Neural-network predictions for possibly hypothetical materials (not first-principles results).

We ran ML-r2SCAN on the Ge_In–In_Ge double antisite in BaIn6Ge2 [P4/mmm, no. 123] (charge: 0) and found that its energy to exchange two nearby atoms is 0.29 eV.
We ran ML-r2SCAN on Y4VCo2Ni23 [Pmma, no. 51] and found that its bulk modulus is 169 GPa.
When the hexagonal CdS (11-20)/rhombohedral ScBO3 (10-11) interface is calculated with ML-r2SCAN+rVV10 with HSE06 band edges, the valence offset (film less substrate) is 1.84 eV.
We ran ML-r2SCAN on RbHf2N3 [P-3m1, no. 164] and found that its electronic permittivity is 6.56.
We ran ML-r2SCAN+rVV10 on AcYH2O2F4 [P21/m, no. 11] and found that its mean electron mass is 0.59 electron masses.
We ran ML-r2SCAN on BaAl2Sb2O7 [R32, no. 155] (remark: without LO-TO splitting) and found that its top optical phonon is 966 cm⁻¹.
We ran ML-r2SCAN+rVV10 on Nb2CuPTe4 [I-4, no. 82] (remark: without LO-TO splitting) and found that its top optical phonon is 348 cm⁻¹.
We ran ML-r2SCAN on Rh3Ir3Pd [R-3, no. 148] and found that its energy of formation is 0.04 eV per atom.
When the In0.375Al0.625Sb–Al0.625Ga0.375Sb heterointerface, coherently strained to (001)-oriented InP is calculated with ML-HSE06 + SOC (remark: this method failed a lab check), the hole barrier from the first layer into the second is 0.13 eV.
When Ti4Cu8Te9Se3 [R32, no. 155] is calculated with ML-r2SCAN, the mean lattice thermal conductivity with one isotope of each element at 300 K by the Boltzmann equation in r2SCAN is 2.16 W/(m K).
We ran ML-r2SCAN and r2SCAN+rVV10 on Rb7TlTe4 [R-3m, no. 166] and found that its electronic permittivity is 3.75.
We ran ML-r2SCAN+D3 on non-crystalline silicon-antimony-tellurium-selenium (6 at.% Si, 7 at.% Sb, 73 at.% Te and 14 at.% Se) (remark: a learned potential made the glass) and found that its formation energy is 0.04 eV/atom.
We ran ML-HSE06 on Sb2MoO8 [Cmcm, no. 63] and found that its estimated band gap is 2.16 eV.
When rhombohedral Ga3PO7 (11-20) covered by hexagonal Sm (0001) is calculated with ML-r2SCAN+rVV10 (remark: this method failed a lab check), the work of separation is 3.63 J/m².
When Ni3PtSi2 [P4mm] is calculated with ML-r2SCAN, the plasma frequency is 3.98 eV.
When a (331)-oriented In4Sb3N surface [P-43m, no. 215] is calculated with ML-r2SCAN, the adsorption energy of H by r2SCAN is -0.51 eV.
We ran ML-r2SCAN with hybrid band edges on an amorphous Si0.9Al0.1O1.95/WSe2 monolayer gate stack (remark: a learned potential made the glass; this method failed a lab check) and found that its electron barrier is 2.22 eV.
We ran ML-r2SCAN on V9Ga6Ni6N5 [P4132] and found that its resistivity at 300 K is 116 μΩ cm.
When the ZrSiS–HfSe2 monolayer interface is calculated with ML-r2SCAN+rVV10 with HSE06 band edges (remark: this method failed a lab check), the electron barrier is 0.28 eV.
We ran an ML model of a learned potential on amorphous As53Sb9S38 and found that its density is 3.77 g/cm³.
When the crystalline ZrC–amorphous ZrO2 interface is calculated with ML-r2SCAN (remark: a learned potential made the glass; this method failed a lab check), the effective work function is 4.39 eV.
We ran ML-r2SCAN on the BP (110)/MoSi2 interface and found that its interface energy is 2.38 J/m².
When a Ni(Rb) center in Rb2NiSe3 [P21/m, no. 11] is calculated with ML-HSE06 (remark: further charges may be stable), the transition level above valence band (+1/0) is 0.38 eV.
When a F(S) center in RbAg3S2 [C2/m, no. 12] is calculated with ML-HSE06 (remark: further charges may be stable), the transition level above valence band (+1/0) is 1.09 eV.
We ran ML-r2SCAN on the (30-31) surface of Ca2LaGa6 [P6/mmm] and found that its adsorption energy of F by r2SCAN is -2.32 eV.
We ran ML-r2SCAN+rVV10 on the Ti3C2Cl2–SnS2 monolayer interface and found that its unrelaxed work of separation is 0.23 J/m².
We ran ML-r2SCAN0 on FrZn7Pd7TaF48 [R3] and found that its estimated band gap is 5.14 eV.
We ran ML-r2SCAN with HSE06 band edges on a La(Hg) center in MgHgSi2P4 [I-4, no. 82] (growth conditions giving the lowest defect formation energy) (remark: further charges may be stable) and found that its formation energy with Fermi level in mid gap is 1.94 eV.
When a (010)-oriented VTeSe surface [P-1, no. 2] is calculated with ML-r2SCAN+rVV10, the work function is 5.22 eV.
When crystalline CuN on amorphous ZrO2 with 2 O/nm² between them is calculated with ML-r2SCAN (remark: a learned potential made the glass), the unrelaxed work of separation is 2.41 J/m².
We ran ML-r2SCAN+rVV10 on ScB3O6 [Ibca, no. 73] and found that its shear modulus is 64 GPa.
We ran ML-r2SCAN with HSE06's shift on non-crystalline (Ti0.53Ge0.47)O2 (remark: a learned potential made the glass; this method failed a lab check) and found that its estimated Tauc gap is 4.39 eV.